{"formula": "glassy Bi2O3-TiO2-Nb2O5 (37.2 mol% Bi2O3 and 8.8 mol% Nb2O5, balance TiO2)", "xc": "ML-r²SCAN+rVV10", "remark": "a learned potential made the glass", "ΔEf [eV/atom]": -2.36}
{"formula": "melt-quenched amorphous Fe86P8Ge6", "xc": "ML-r2SCAN meta-GGA", "remark": "a learned potential made the glass", "ΔEf [eV/atom]": 0.01}
{"formula": "glassy Al2O3-TiO2-Ta2O5 (41.4 mol% Al2O3 and 9 mol% Ta2O5, balance TiO2)", "xc": "ML-r²SCAN+rVV10", "remark": "a learned potential made the glass", "ΔEf [eV/atom]": -3.22}
{"formula": "glassy La2O3-Y2O3-ZrO2 (27.6 mol% ZrO2 and 20.7 mol% Y2O3, balance La2O3)", "xc": "ML-r²SCAN+rVV10", "remark": "a learned potential made the glass", "ΔEf [eV/atom]": -3.73}